{"formula": "tetragonal Ca4Co4GeB7Ir6", "sg": "P4mm", "xc": "ML-DFT (r2SCAN)", "average imaginary part of the interband relative permittivity (800–2500 nm)": 24.5}
{"formula": "orthorhombic Hf2Co2Al", "sg": "Immm", "xc": "ML-DFT (r2SCAN)", "resistivity × MFP, worst axis [×10⁻¹⁶ Ω m²]": 23.8}
{"formula": "rhombohedral Tl2AcU3O12", "sg": "R-3m", "xc": "ML-DFT (r2SCAN)", "net magnetization [μ_B/atom]": 0.000}
{"formula": "cubic HgMn2Te4", "sg": "Fd-3m", "xc": "ML-r2SCAN+rVV10", "remark": "probably metallic, and in good metals electrons carry most of the heat", "κph,min [W/mK]": 0.332}
{"formula": "rhombohedral Sc12Co4Ag7Au", "sg": "R-3m", "xc": "ML-DFT (r2SCAN)", "lowest Drude plasma frequency [eV]": 2.96}
{"formula": "tetragonal MnFeTaO6", "sg": "P4_2nm", "xc": "ML-r2SCAN+U and HSE06", "highest e31,f under substrate clamping [C m⁻²]": 0.48}
{"formula": "hexagonal La2PdGa3", "sg": "P6/mmm", "xc": "ML-DFT (r2SCAN)", "Young's modulus E [GPa]": 88}
{"formula": "orthorhombic Li3MgNbS5", "sg": "Cmc2_1", "xc": "ML-DFT (r2SCAN)", "(e31,f²/ε)_max [GPa]": 1.22}
{"formula": "Li4Ca(BO3)2", "sg": "Pnnm", "xc": "ML-r2SCAN shifted to the HSE06 gap", "RI at 589 nm (along c)": 1.61}
{"formula": "orthorhombic CAu2", "sg": "Cmcm", "xc": "ML-DFT (r2SCAN)", "reflectance (λ = 550 nm) [%]": 48.1}
{"formula": "monoclinic CaMnV5SeO7", "sg": "P2_1", "xc": "ML-r2SCAN+U", "largest sphere-integrated spin magnetic moment [μ_B]": 3.89}
{"formula": "orthorhombic Y4Cu3PdPt18Rh6", "sg": "Pmm2", "xc": "ML-DFT (r2SCAN)", "longitudinal speed of sound [km s⁻¹]": 4.53}
{"formula": "AuGeIn", "sg": "F-43m", "xc": "ML-DFT (r2SCAN)", "real dielectric function ε1(633 nm)": -7.9}
{"formula": "TlSnClF2", "sg": "P21/m", "xc": "ML-r2SCAN with spin–orbit coupling", "spin-splitting coefficient αVB [eV Å]": 0.0000}
{"formula": "orthorhombic La3Tl3Sn8", "sg": "Immm", "xc": "ML-DFT (r2SCAN)", "density ρ [g/cc]": 8.07}
{"formula": "tetragonal ZrNiPdGa", "sg": "I4cm", "xc": "ML-DFT (r2SCAN)", "daylight transmittance of a 10 nm film [%]": 23.8}
{"formula": "hexagonal AuSn(10-11)/tetragonal Nb3Si2(100)", "xc": "ML-r2SCAN+rVV10", "Φ(film) − Φ(substrate) [eV]": 1.14}
{"formula": "monoclinic Zr2BeSi", "sg": "P2_1/m", "xc": "ML-DFT (r2SCAN)", "DOS at EF [per eV per atom]": 0.587}
{"formula": "monoclinic Ba2Cr2Ag2Te3O3", "sg": "P2_1/m", "xc": "ML-r2SCAN+rVV10", "elastic constant C66 [GPa]": 35.2}
{"formula": "orthorhombic CsSc2Ag3Te5", "sg": "Cmcm", "xc": "ML-r2SCAN+rVV10", "effective hole mass along the crystallographic c axis [m_e]": 0.58}
{"formula": "Na3RuGa3", "sg": "C2/m", "xc": "ML-DFT (r2SCAN)", "solar absorptance at zero transmittance [%]": 44.8}
{"formula": "TbP3O9", "sg": "C2221", "xc": "ML-DFT (r2SCAN)", "remark": "4f levels left out", "predicted change in band gap per unit volumetric strain [eV]": -3.49}
{"formula": "Sb8Mo9S6O23F26", "sg": "P-1", "xc": "ML-r2SCAN+U shifted to the HSE06 gap", "η_max of an ideal 0.5 μm thick solar cell (direct transitions only) [%]": 8.9}
{"formula": "BaCu3As2", "sg": "C2/m", "xc": "ML-DFT (r2SCAN)", "ε2 at 2 eV excluding the intraband (Drude) term": 10.0}